Values estimated by a neural network for possibly hypothetical materials:

When HgHf3 (Pbam) is calculated with ML-r2SCAN meta-GGA, the interband ε2 at 1.25 eV is 32.9.
When Co4V5Mn6Sb5O30 (Imm2) is calculated with ML-r²SCAN+U, the ZPVE is 65.9 meV/atom.
We ran ML-r²SCAN+rVV10 on AgNaCsSb (P2_1/m) and found that its estimated smallest same-k valence-to-conduction gap with SOC is 1.07 eV.
We ran ML-r²SCAN+U on Ir7DyO12 (Im-3) and found that its interband ε2 at 5 eV is 5.93.
When In4YLa3Te4O24 (Cm) is calculated with ML-r2SCAN meta-GGA, the electron DOS mass mde is 0.41 mₑ.
We ran ML-r²SCAN+rVV10 on MgCuBaTe3 (Cmcm) and found that its g(EF) is 0.522 per eV per atom.
When PdMn4Mg (F-43m) is calculated with ML-r2SCAN meta-GGA, the g(EF) is 0.569 per eV per atom.
We ran ML-r2SCAN meta-GGA on InBi2Ba2 (C2/c) and found that its elastic stiffness constant C13 is 19 GPa.
When Co4LuTe2Se8O3 (P-1) is calculated with ML-r²SCAN+U and HSE06, the optical birefringence is 0.511.
We ran ML-DFT (PBEsol) on Nb5ZnC6 (C2/m) and found that its density ρ is 7.64 g/cc.
When the Sn0.96875P0.03125/Ge0.3125Si0.6875 heterojunction grown on Si0.25Ge0.75(001) is calculated with ML-HSE06 + spin-orbit coupling, the estimated band gap Eg of P0.03125Sn0.96875 is 0.277 eV.
When U3Hf6BaRb4N4O18 (P2_1/c) is calculated with ML-r²SCAN shifted to the HSE06 gap, the Abbe number is 22.7.